Estimates, from a fitted model

# ML-estimated band gap [electron volts]; ML-estimated polycrystalline bulk modulus [GPa]; ML-estimated highest phonon frequency [cm⁻¹]; ML-estimated average atomic volume [Å^3]
Pr2Pt2O7 is 1.5 190 650 12.84
CuGeSe4Sb is 1.1 30 280 25.0
BiOCl0.11I0.89 is 1.7 38 480 23.9
C0.8Ru0.2O2 is 2.5 18 1900 13.35
CoAsS3 is 1.5 32 430 19.11
Zr0.54Cd0.46O2 is 3.8 170 780 12.41
Li2Si3NiS8 is 2.4 34 620 19.85
NiSb2S4 is 1.0 34 350 21.6
Ba3.88Zn0.12Fe2S4I5 is 2.0 30 350 32.4
In0.9Ga0.1P is 1.5 70 340 24.8
HoFe0.69Cr0.31O3 is 1.9 180 680 11.29
PbLi2GeSe4 is 1.7 38 360 23.6
K0.99Cs0.01F is 10.5 31 190 19.28
K3Bi2Cl9 is 3.1 16 280 30.4
SrCuSbSe3 is 1.4 38 220 25.5
Nd2CdTe4 is 1.1 43 170 34.3